Wherever a method is named below, the value is a machine-learned estimate of what it would give, not a calculation or measurement. Some random noise has been added.

Going by surrogate r2SCAN, the bulk-to-interface segregation energy for one Fe atom in an interstitial position at the boundary between Ge(111) and a film of Y (hcp) (remark: an idealized interface) should be -1.98 eV.
Going by surrogate r2SCAN+rVV10, the relaxed work of separation for Nb2O5(111) (B-type pentoxide structure) coated with Os(0001), with 7.9e14 atoms/cm² of P at the boundary (remark: this method failed a lab check: a work of adhesion's change between two substrates) should be 0.4 J/m2.
For the pair binding strength (energy by which the neutral pair lies below its separate neutral constituents) of crystalline InGaZnO4, with Ga and Zn ordered in rows with a single Te atom replacing O sitting right next to one Ba atom in place of a host Zn atom, surrogate HSE06 yields -0.4 eV.
When the first-neighbour pair formed by the V_Mo defect and one Ca atom in place of a host Te atom in monolayer MoTe2 is treated with surrogate HSE06, the defect binding energy (pair and separate parts all uncharged, positive means bound) is 2.24 eV.
The surrogate HSE06 result for the association energy (energy released on pairing, with all species neutral) of the nearest-neighbour configuration of substitutional Te on the O site and Zn at a site normally held by Si in α-quartz SiO2 is 4.26 eV.
For a system consisting of one P atom in place of a host Si atom at the Si(001) face beneath a layer of amorphous HfSiO4 (remark: an idealized interface; a learned potential made the glass), the surrogate r2SCAN segregation energy (dopant energy at the best interface site minus that inside the semiconductor) is -0.58 eV.
The neutral-pair binding energy obtained with surrogate HSE06 for the Au_Sc substitutional defect in the first coordination shell of the Bi-on-O substitution in Sc2O3 is 3.08 eV.
With surrogate r2SCAN, the segregation energy per dopant atom for a single F interstitial at the interface of Os (hcp) on Si(110) (remark: an idealized interface) is about -2.2 eV.
The surrogate HSE06 value of the binding energy (separated minus paired, all defects neutral) for the Au-on-Ge substitution next to vanadium at a site normally held by Si in SiGe, ordered as zinc blende (the real alloy is random) is 1.2 eV.
